# Approximate values from a learned model for possibly hypothetical materials

C9H5IN2O2 (space group P-1) by ML-r²SCAN+rVV10 => DOS effective mass md* of the conduction band 6.7 m_0
Mg5Te4S (space group P3m1) by ML-r²SCAN+rVV10 => predicted SOC-corrected minimum direct gap 1.93 eV
SrBa2BP3 (space group P4/mmm) by ML-r2SCAN => amorphous limit of the lattice thermal conductivity 0.512 W m⁻¹ K⁻¹
Sn3IrLa (space group I4mm) by ML-r2SCAN => D(EF) 0.298 per eV per atom
NbTaSnO6 (space group Cc), interstitial H atom, in the growth environment that most promotes this defect by ML-r²SCAN with HSE06 band edges (remark: further charges may be stable) => E_f(q = +1, EF = E_VBM) -1.00 eV
Au3Tb3Sb4 (space group I-43d) by ML-r²SCAN+rVV10 => zero-point vibrational energy (ZPVE) 19.2 meV/atom
Ti7Am2Ca3O20 (space group C2/m), temperature: 300 K by ML-r2SCAN => tunnelling contribution as a percentage of thermal conductivity 32.3
Ni2Cd2Se3Te (space group Fmm2) by ML-r2SCAN => maximum atomic magnetic moment μ_max 1.16 μ_B
NiBa3ON2 (space group P4/mmm), (113) slab, from the bulk band edges by ML-r2SCAN => CBM depth below vacuum 1.55 eV
CdN2 (space group I4122) by ML-r²SCAN+rVV10 shifted to the HSE06 gap => threshold energy for direct absorption of 10 per micrometer 3.17 eV
ordered Mg0.5Hg0.5GeAs2 (space group I-4), (101) slab, from the bulk band edges by ML-r²SCAN+rVV10 => CBM depth below vacuum 4.47 eV
ZnCu2WY4 (space group R-3m) by ML-r2SCAN => largest intraband plasma frequency 3.44 eV